compound; theory; remark; Young's modulus [GPa]
melt-quenched amorphous Zr0.53Al0.3Bi0.17O1.77; ML-r2SCAN+rVV10; a learned potential made the glass; 119
melt-quenched amorphous Si0.44Al0.28Nb0.28O2; ML-r2SCAN+rVV10; a learned potential made the glass; 70
melt-quenched amorphous boron germanium aluminum oxynitride (Ge/(B+Ge+Al) = 0.44, Al/(B+Ge+Al) = 0.05, N/(N+O) = 0.5); ML-r2SCAN+rVV10; a learned potential made the glass; 87
amorphous Si54Ge8S38; ML-r2SCAN+rVV10; a learned potential made the glass; 50
a-Co0.68Zr0.24W0.08; ML-r²SCAN; "a learned potential made the glass; the modulus is about 15% above a fully relaxed glass's"; 132
melt-quenched amorphous Se0.35Ge0.33As0.32; ML-r2SCAN+rVV10; a learned potential made the glass; 30
melt-quenched amorphous Ga0.42Ge0.41As0.17; ML-r2SCAN+rVV10; a learned potential made the glass; 75
amorphous Si73Ti16Fe11 oxide; ML-r2SCAN+rVV10; a learned potential made the glass; 63
melt-quenched amorphous Si0.83Al0.1Sc0.07O1.92; ML-r2SCAN+rVV10; a learned potential made the glass; 70
melt-quenched amorphous Nb0.35Hf0.29Bi0.18La0.18O2; ML-r2SCAN+rVV10; a learned potential made the glass; 86
melt-quenched amorphous Se0.54Ta0.26Te0.2; ML-r2SCAN+rVV10; a learned potential made the glass; 31
melt-quenched amorphous silicon strontium oxynitride (Sr/(Si+Sr) = 0.43, N/(N+O) = 0.26); ML-r2SCAN+rVV10; a learned potential made the glass; 80
amorphous Y60Ba22Zr18 oxide; ML-r2SCAN+rVV10; a learned potential made the glass; 87
melt-quenched amorphous Si0.53Al0.26Zn0.21O1.66; ML-r2SCAN+rVV10; a learned potential made the glass; 79
melt-quenched amorphous Se0.81S0.14As0.05; ML-r2SCAN+rVV10; a learned potential made the glass; 11
melt-quenched amorphous Te0.35Sn0.33Zn0.32O1.68; ML-r2SCAN+rVV10; a learned potential made the glass; 78